At the ML-r2SCAN+rVV10 level, C11H16O2Se5 (space group P21) shows a mh of 6 mₑ. At the ML-r2SCAN+rVV10 level, AgCl13Ge2Rb4Zr (space group Pm) shows a mh of 1.5 mₑ. According to ML-r2SCAN+rVV10, Al5BiP4 (space group Pna21) has a mh of 0.6 mₑ. At the ML-r²SCAN level, lanthanum(III) molybdate (space group C2/c) shows a mh of 9 mₑ. At the ML-r2SCAN+rVV10 level, HfSe16W7 (space group Pm) shows a mh of 0.9 mₑ. At the ML-r2SCAN+rVV10 level, Ag6As6Au3Cs3La2S18 (space group Pm) shows a mh of 1.2 mₑ. According to ML-r2SCAN+rVV10, Ag4CsK4P4Rb3 (space group P3121) has a mh of 4 mₑ. According to ML-r²SCAN, RbF5 (space group P1) has a mh of 11 mₑ.